ML-HSE06 hybrid DFT predicts that amorphous As25Si10Se65 (remark: a learned potential made the glass) has an estimated gap without tail states of 2.43 eV.